Predictions of a model fitted to DFT (not first-principles results).

Calculations on the interface between crystalline IrNi and amorphous Al2O3 with ML-r2SCAN (remark: a learned potential made the glass) yield an unrelaxed work of separation of 1.35 J m-2.

Calculations on crystalline HfWC2 on amorphous HfO2 with 2 O/nm² between them with ML-r2SCAN (remark: a learned potential made the glass) yield an unrelaxed work of separation of 3.77 J m-2.

Calculations on the interface between crystalline V3HfN4 and amorphous ZrO2, with 4.5 O/nm² at the interface with ML-r2SCAN (remark: a learned potential made the glass) yield an unrelaxed work of separation of 4.12 J m-2.

Calculations on TiV on amorphous ZrO2 with 4.5 O/nm² between them with ML-r2SCAN (remark: a learned potential made the glass) yield an unrelaxed work of separation of 3.98 J m-2.

With ML-r2SCAN, we obtain for largely disordered Tl on amorphous HfSiO4 with 7 O/nm² between them (remark: a learned potential made the glass) an unrelaxed work of separation of 1.80 J m-2.

With ML-r2SCAN, we obtain for the interface between crystalline Ni3Cr and amorphous HfO2, with 7 O/nm² at the interface (remark: a learned potential made the glass) an unrelaxed work of separation of 2.53 J m-2.

Calculations on the interface between crystalline Mo3YN4 and amorphous HfO2, with 2 O/nm² at the interface with ML-r2SCAN (remark: a learned potential made the glass) yield an unrelaxed work of separation of 3.45 J m-2.

With ML-r2SCAN, we obtain for Ta3Mg on amorphous HfSiO4 (remark: a learned potential made the glass) an unrelaxed work of separation of 1.63 J m-2.

With ML-r2SCAN, we obtain for the interface between Ti3Y and amorphous HfO2, with 2 O/nm² at the interface (remark: a learned potential made the glass) an unrelaxed work of separation of 4.04 J m-2.

With ML-r2SCAN, we obtain for the interface between Ba3Sr and amorphous ZrO2 (remark: a learned potential made the glass) an unrelaxed work of separation of 2.99 J m-2.

Calculations on Zr3Ag on amorphous Al2O3 with ML-r2SCAN (remark: a learned potential made the glass) yield an unrelaxed work of separation of 2.52 J m-2.

With ML-r2SCAN, we obtain for the interface between MgPb and amorphous ZrO2 (remark: a learned potential made the glass) an unrelaxed work of separation of 1.54 J m-2.

Calculations on Tl3Ga on amorphous ZrO2 with ML-r2SCAN (remark: a learned potential made the glass) yield an unrelaxed work of separation of 0.38 J m-2.

With ML-r2SCAN, we obtain for the interface between Lu3Zr and amorphous Al2O3, with 7 O/nm² at the interface (remark: a learned potential made the glass) an unrelaxed work of separation of 3.20 J m-2.

Calculations on Tc3V on amorphous ZrO2 with ML-r2SCAN (remark: a learned potential made the glass) yield an unrelaxed work of separation of 2.92 J m-2.

With ML-r2SCAN, we obtain for the interface between crystalline TaAuN2 and amorphous HfSiO4, with 7 O/nm² at the interface (remark: a learned potential made the glass) an unrelaxed work of separation of 2.33 J m-2.